Surrogate-model predictions

## 4H-carborundum, S substitutional on Si complexed with vanadium at an interstitial site
ML-HSE results
remark: shallow levels aren't counted
(2+/+) CTL above the VBM: 1.29 eV

## m-hafnium dioxide, Nb-Cu pair (Nb_Hf–Cuᵢ)
ML-HSE results
remark: shallow levels aren't counted
(2+/+) CTL above the VBM: 3.43 eV

## monoclinic zirconium oxide, Lu-Te pair (Lu_Zr–Te_O)
estimated HSE results
remark: shallow levels aren't counted
(-/2-) CTL above the VBM: 5.17 eV

## diamond cubic elemental silicon, In-O pair (In_Si–O_Si)
ML-estimated HSE results
remark: shallow levels aren't counted
(0/-) CTL above the VBM: 0.99 eV

## hafnium zirconate in Pc, No. 7, Ga-Na pair (Ga_Hf–Na_Hf), atomically ordered alloy
ML-estimated HSE results
remark: shallow levels aren't counted
(-/2-) CTL above the VBM: 1.29 eV

## 2H-aluminium nitride, Sb-Sn pair (Sb_Al–Sn_Al)
estimated HSE results
remark: shallow levels aren't counted
(3+/+) CTL above the VBM: 2.97 eV

## wurtzite gallium mononitride in P6₃mc, No. 186, Cd-Hf pair (Cd_Ga–Hf_Ga)
ML-HSE results
remark: shallow levels aren't counted
(+/0) CTL above the VBM: 0.07 eV

## β-gallia in C2/m, No. 12, As-Ga pair (As_O–Gaᵢ)
ML-predicted HSE results
remark: shallow levels aren't counted
(8+/6+) CTL above the VBM: 0.41 eV

## B4 zinc monoxide, Hf-Sn pair (Hf_Zn–Sn_Zn)
surrogate HSE results
remark: shallow levels aren't counted
(4+/3+) CTL above the VBM: 1.57 eV

## A-type lanthanum(III) oxide, Ga-Mo pair (Ga_O–Mo_La)
estimated HSE results
remark: shallow levels aren't counted
(3-/4-) CTL above the VBM: 4.98 eV

## MgO in Fm-3m, Zr on Mg's site next to interstitial Be
ML-HSE results
remark: shallow levels aren't counted
(3+/2+) CTL above the VBM: 4.22 eV

## diamond (carbon), substitutional P impurity complexed with vanadium at an interstitial site
ML-HSE results
remark: shallow levels aren't counted
(0/-) CTL above the VBM: 5.16 eV

## wurtzite beryllium monoxide in P6₃mc, No. 186, Ti-H pair (Ti_Be–Hᵢ)
ML-HSE results
remark: shallow levels aren't counted
(-/3-) CTL above the VBM: 9.18 eV

## cubic Y2O3 in Ia-3, Zn on Y's site next to Zn on Y's site
estimated HSE results
remark: shallow levels aren't counted
(0/-) CTL above the VBM: 1.57 eV

## hafnon (hafnium(IV) silicate), F-In pair (F_O–In_Si)
surrogate HSE results
remark: shallow levels aren't counted
(0/2-) CTL above the VBM: 5.7 eV

## ZB indium monophosphide, Li-P pair (Li_In–P_In)
ML-estimated HSE results
remark: shallow levels aren't counted
(+/0) CTL above the VBM: 0.04 eV